Machine-learning estimates, not calculations

Crystal  System  Functional  Binding energy (positive if they attract) (between neutral defects) [eV]
monoclinic HfO2  extra, interstitial Li atom beside Ta on the Hf site  estimated HSE06  0.82